Estimates from a network trained on simulations.

When C$_3$Nb$_2$Rh$_3$Ti$_4$ in C2/c, monoclinic is calculated with ML-DFT-r2SCAN, the shear modulus G is 94 GPa.
When Ca$_4$O$_{20}$Si$_4$Ti$_3$Zr in P-1, triclinic is calculated with ML-DFT-r2SCAN, the shear modulus G is 71 GPa.